Output of a DFT surrogate for known or invented materials.

RbSr₄As₃O₁₂ (space group No. 166) by ML-r2SCAN0 (remark: without LO-TO splitting) -> highest-frequency Γ mode without LO–TO splitting 909 cm⁻¹
Zr₂Cu/InGaP₂(110) metal-semiconductor junction by ML-r²SCAN -> interface energy -1.4 J/m^2
largely disordered Hf₃La/HfO₂ interface by ML-r²SCAN (remark: a learned potential made the glass; this method failed a lab check) -> Φm,eff 3.4 eV
ZrO2 (space group P21/c), Ba on O's site by ML-HSE06 (remark: further charges may be stable) -> transition level ε(0/1-) measured from the VBM 4.5 eV
Cu₂Fe₂InSr (space group No. 59) by ML-r²SCAN -> bulk resistivity at room temperature 38 uOhm cm
crystalline V₃Nb/ZrO₂ interface by ML-r²SCAN (remark: a learned potential made the glass) -> W_sep (unrelaxed) 4.0 J/m^2
NbPd₃/α-Ga₂O₃(0001) metal-semiconductor junction by ML-r2SCAN with HSE06 band edges (remark: this method failed a lab check) -> n-type barrier height 0.8 eV
Al5Ag6Sn3O4 (space group C2/m), (11-1) surface by ML-RPBE -> ΔE_N (RPBE) 0.4 eV
Pt₂Rh₅Mo (space group No. 55) by ML-r²SCAN -> free-carrier plasma frequency 4.6 eV
PtCuKS₃ (space group No. 12) by ML-r2SCAN+rVV10 -> mean κ_lat at 300 K with no phonon–isotope scattering (r2SCAN phonon BTE) 3 W/(m K)
amorphous Zr60Ti22Si18 oxide by ML-r2SCAN+rVV10 (remark: a learned potential made the glass) -> formation energy E_f -3.5 eV per atom
Pt₄PdMn₅ (space group No. 83) by ML-HSE06 -> predicted electronic band gap 0.1 eV